Calculated results with some random noise added

α-Ge, complex of carbon in place of one germanium atom and the germanium vacancy
functional: approximate HSE06
complex binding energy, C_Ge(0) + v_Ge(0) → C_Ge–v_Ge(0): 0.07 eV

zircon, ZrSiO4, N_O substitution beside Al replacing a Si atom
functional: approximate HSE06
binding energy (positive if they attract) (Fermi level at the host's own trapped electron's level): -0.81 eV

SiO2 (P3221), Na migration by the interstitial mechanism, α-quartz, charge +1
functional: approximate HSE06
migration barrier (along [0 0 1]): 0.15 eV

wurtzite ZnO (P63mc), one Cl atom in place of a host O atom with a vacancy left by a missing O atom as its nearest neighbour
functional: approximate HSE06
association energy for Cl_O(+1) + v_O(0) → Cl_O–v_O(+1): 0.39 eV

silicon, nearest-neighbour configuration of the Al-on-Si substitution and interstitial Cr
functional: approximate HSE06
E_B (neutral): 1.49 eV

4H-SiC (P63mc), F_C substitution paired with an extra, interstitial F atom
functional: approximate HSE06
binding energy, neutral complex from neutral partners: 4.72 eV

SnO2, Sb_i in charge state +5, rutile
functional: approximate HSE06
remark: In r2SCAN a form with the displaced host atom further from the guest, or the host further rearranged, lies up to 0.4 eV below the lowest compact form
migration barrier (along [0 0 1]): 1.89 eV

Al2O3 (R-3c), interstitial P diffusion, corundum, charge -1
functional: approximate r2SCAN
energy barrier for diffusion (excluding formation) (in all three dimensions): 0.86 eV

monoclinic HfO2 (P21/c), nearest-neighbour configuration of the Sr-on-Hf substitution and the Cu_i defect
functional: approximate HSE06
position of the +2/+1 level above the VBM: -0.12 eV

monoclinic ZrO2, Hf_Zr-Si_Zr complex
functional: approximate HSE06
binding energy (positive if they attract) (Hf_Zr(0) + Si_Zr(0) → Hf_Zr–Si_Zr(0)): -0.31 eV

2H-AlN, nearest-neighbour configuration of the C_N substitutional defect and Si occupying one Al site
functional: approximate HSE06
binding energy of the pair in charge state 0: 1.05 eV

β-Si3N4, complex of a missing N atom and a H atom at an interstitial site
functional: approximate HSE06
remark: v_N–H_i(-4) may not be converged; at or just beyond a band edge in HSE06
-3/-4 charge-state transition energy above the VBM: 5.73 eV

rhombohedral YOF, Ru atom at an interstitial site carrying total charge +1, unpaired electrons: 1
functional: approximate HSE06
remark: The lowest form's or the saddle's largest moves, in the smaller cell and then in HSE06, add up to over 0.8 Å, so HSE06's value is less sure
rate-limiting migration barrier (within the (0 0 1) plane): 3.23 eV

hexagonal BN, O_N substitutional defect adjacent to the B-on-N substitution
functional: approximate HSE06
remark: B_N(+1) may not be converged
pair binding energy for a Fermi level at the valence band's top: -0.4 eV

diamond, Si_C substitutional defect in the first coordination shell of the C vacancy
functional: approximate HSE06
binding energy (positive if they attract) (Si_C(0) + v_C(+1) → Si_C–v_C(+1)): 4.06 eV

sinoite (Si2N2O), single O atom replacing N next to a single N vacancy
functional: approximate HSE06
remark: v_N can rearrange into a lower defect
complex binding energy for total charge -1: 1.34 eV